Estimated by a model fitted to DFT

4H-SiC (P63mc), silicon at a carbon site beside a bismuth atom occupying a silicon site by ML-predicted HSE06 (remark: shallow levels aren't counted) → thermodynamic +1/-1 level above the valence band 2.36 eV
MgO (Fm-3m), single N interstitial directly beside Nb occupying one Mg site by ML-predicted HSE06 (remark: shallow levels aren't counted) → thermodynamic +2/+1 level above the valence band 2.86 eV
HfO2 (Pca21), complex of a C_O substitution and Li at a Hf site by ML-estimated HSE06 (remark: shallow levels aren't counted) → location of ε(-3/-5) above the valence band edge 4.09 eV
anatase TiO2 (I41/amd), F on O's site next to Sc on Ti's site by estimated HSE06 (remark: shallow levels aren't counted) → E(+1/0) − E_VBM 0.74 eV
diamond, Se on C's site next to interstitial N by surrogate HSE06 (remark: shallow levels aren't counted) → 0/-1 level relative to the VBM 4.58 eV
bulk 2H-WS2, nearest-neighbour configuration of Mo occupying one W site and Si at a site normally held by W by ML-HSE06 (remark: shallow levels aren't counted) → transition level above valence band (0/-1) 0.3 eV
hafnon (HfSiO4), nearest-neighbor pair of Ta in place of one Si atom and Nb on the Si site by ML-predicted HSE06 (remark: shallow levels aren't counted) → 0/-1 thermodynamic level (from VBM) 5.56 eV
monoclinic Ga2O3, substitutional Mo on the Ga sublattice next to a Se_O substitution by ML-HSE06 (remark: shallow levels aren't counted) → energy of the +1/0 transition above the valence band top 3.08 eV
HfZrO4 (Pc), nearest-neighbor pair of a Co atom at an interstitial site and a Ca atom occupying a Hf site, an ordered alloy by surrogate HSE06 (remark: shallow levels aren't counted) → thermodynamic charge transition level (+1/0) from the valence band 1.91 eV
bulk 2H-MoS2, vacant S site beside a Si atom occupying a S site by ML-HSE06 (remark: shallow levels aren't counted) → position of the -1/-2 level above the VBM 0.98 eV
wurtzite AlN, Fe on Al's site next to Sc on Al's site by ML-HSE06 (remark: shallow levels aren't counted) → transition level above valence band (+1/0) 0.49 eV
zinc-blende SiGe, Mg_Si-Li_i complex, an ordered alloy by ML-predicted HSE06 (remark: shallow levels aren't counted) → ε(0/-1) referenced to the valence band edge 0.05 eV
cubic BAs (F-43m), Cl on As's site next to Cl on As's site by ML-HSE06 (remark: shallow levels aren't counted) → ε(+1/0) referenced to the valence band edge 1.24 eV
zinc-blende InP, O on P's site next to interstitial C by estimated HSE06 (remark: shallow levels aren't counted) → +2/+1 charge-state transition energy above the VBM 0.08 eV
InGaZnO4 (P2/m), gallium in place of one oxygen atom paired with the indium vacancy, an ordered alloy by ML-predicted HSE06 (remark: shallow levels aren't counted) → energy of the +4/+2 transition above the valence band top 1.07 eV
rutile SnO2 (P42/mnm), nearest-neighbour pair of As at a site normally held by O and a single Ti atom replacing Sn by estimated HSE06 (remark: shallow levels aren't counted) → transition level above valence band (+3/+1) 1.59 eV